Estimates, from a fitted model

Each compound, then its ML-estimated bulk modulus [gigapascals]
Si6As: 81
CoNi0.94Pd0.06Pt2: 226
Ti6Al0.97Os0.03SiC4: 167
FeBrO: 32.6
CePd4Bi12: 66
Zn0.73Mn0.27Se: 60
PbSe0.98S0.02: 52
Ce5Ti5O17: 163
Lu2SO6: 138
SrNb2P2O11: 65
NBrO: 8.7
C2/c Cu6Si5: 123
SbC2: 47.7
CaSn3Se4: 49.5
TmZnN3: 136
Na6S7Si2: 27.4
Ta2.4V0.6B: 250
Si3PRu: 144
Hf0.02Zr0.98S0.98: 125
GdHgO3: 108
LiS3: 20.1
Sr12Be17O29: 111
Cr3Ag2W2Cl3O10: 73
Nd2Cd3Te6: 36.9
LiLaF4: 77
Mn4As0.4N0.4: 124
BaTiN2: 104
Pnma Ni2SiS4: 78
MoSe1.74O0.08Te0.16: 49.4
SrO12: 17.7
Al2Si0.935O4.408F1.51H0.49: 151
SrGeH2O4: 67